Neural-network predictions for real and hypothetical materials (not simulated directly):

ML-r²SCAN+U run on NiZrSnO6 (P312) finished: effective mass of holes = 3.09 m_0
ML-DFT-r2SCAN run on ScTiN (Pnma) finished: mean linear CTE at room temperature = 6.8 ppm/°C
ML-r²SCAN+rVV10 run on InBi3Te3S3 (P-1) finished: shear modulus of elasticity = 16.3 GPa
ML-DFT-r2SCAN run on Mg5Pd2Zn (Pbam) finished: K_0 = 69 GPa
ML-DFT-r2SCAN run on Ca3Sm2CdO8 (R-3m), temperature: 300 finished: Tr(κ_L)/3 of the isotopically pure material at room temperature (BTE, r2SCAN functional) = 5.4 W/m·K
an ML model of a dielectric-dependent hybrid + spin-orbit coupling run on BiYO3/LaSc0.75Al0.25O3 heterostructure, strained to PbSnO3 (001) (remark: this method failed a lab check) finished: conduction band discontinuity ΔE_c (positive if higher in LaAl0.25Sc0.75O3) = 1.54 eV
ML-r²SCAN+rVV10 run on Na3LiCe2S6 (C2/m) finished: K_0 = 40.8 GPa
ML-DFT-r2SCAN run on Mg4NTe3 (Cmmm) finished: K_0 = 55 GPa
ML-r²SCAN+rVV10 with HSE06 band edges run on CdInSbSe (R3m), strontium incorporated on the cadmium sublattice (remark: further charges may be stable) finished: ε(1+/0) − E_v = 0.01 eV
ML-r²SCAN+rVV10 run on oxygen (O) (P3121) finished: mean linear CTE at room temperature = 25.6 ppm/°C
ML-DFT-r2SCAN run on Hf in Pd at 850 K finished: ΔG_seg at grain boundaries = 0.01 eV
ML-r²SCAN+rVV10 run on As2TeS2 (Cm), neutral tellurium monovacancy, Te-rich finished: defect formation energy = 1.14 eV
ML-HSE06 with spin-orbit coupling run on ThMg2Te2Se2O (Pmm2) finished: estimated E_g = 0.06 eV
ML-r²SCAN+U run on MnSnO4 (P2/c) (remark: without LO-TO splitting) finished: highest-frequency Γ mode without LO–TO splitting = 769 cm⁻¹
ML-r²SCAN+rVV10 run on Mg2HgS3(010) slab (Cc) finished: E_vac − E_VBM = 6.53 eV
ML-DD-RSH-CAM with spin-orbit coupling run on K2AgNbS4 (Fddd) finished: estimated E_g = 4.05 eV
ML-DFT-r2SCAN run on largely disordered Ta3Ba on amorphous SiO2 (remark: a learned potential made the glass) finished: work of separation W_sep without relaxation = 2.96 J/m^2
ML-DFT-r2SCAN run on Ag2CS3 (Cm), temperature: 300 finished: Tr(κ_L)/3 of the isotopically pure material at room temperature (BTE, r2SCAN functional) = 0.52 W/m·K
ML-r²SCAN with HSE06 band edges run on PtSb on F-terminated diamond(110) (remark: this method failed a lab check) finished: electron injection barrier = 1.00 eV
an ML model of the study of a defect (r²SCAN, against HSE06's band edges) run on Mg2C (Fm-3m), interstitial Ag (remark: further charges may be stable) finished: defect formation energy E_f (E_F at midgap, most favorable chemical potentials) = 4.40 eV
ML-DFT-r2SCAN run on Sr2Sm2O5 (R-3m) finished: static dielectric constant ε_0 = 18.3
ML-DFT-r2SCAN run on DyPdB4 (Pbam) finished: enthalpy of formation = -0.57 eV/atom
ML-r²SCAN+D3 run on amorphous Te66Si20Ge11Sb3 (remark: a learned potential made the glass) finished: energy of formation (E_form) = 0.04 eV/atom
ML-DFT-r2SCAN run on MnPt3Ga2 (P6/mmm), (0001) surface finished: E_surf = 1.42 J/m^2
ML-DFT-HSE06 run on amorphous Si0.4Al0.4Y0.2O1.34N0.24 (remark: a learned potential made the glass) finished: estimated E_g including tail states = 4.70 eV
ML-r²SCAN, quasi-harmonic to first order run on Sc4ZrO (C2/m) finished: direction-averaged linear expansion coefficient α_L(300 K) computed with the r2SCAN functional = 9.4 ppm/°C
ML-DFT-r2SCAN run on amorphous Si78Sc22 oxide (remark: a learned potential made the glass) finished: ε(0) = 5.68
ML-DFT-r2SCAN run on Os in W at 600 K finished: ΔG_seg at grain boundaries = -1.23 eV
ML-r²SCAN+rVV10 run on P4/nmm LaOBr(001) on F-43m GaP(110) (remark: this method failed a lab check) finished: interfacial work of separation = 0.19 J/m^2
ML-DFT-r2SCAN run on Ni2GaGe(100) slab (Fm-3m) finished: E_surf = 1.07 J/m^2
ML-r²SCAN+rVV10 run on cubic InAs(110) on top of cubic GeTe(100) (remark: this method failed a lab check) finished: interfacial work of separation = 0.57 J/m^2
ML-r²SCAN+rVV10, quasi-harmonic to first order run on In7Te10 (R32) finished: direction-averaged linear expansion coefficient α_L(300 K) computed with the r2SCAN functional = 8.4 ppm/°C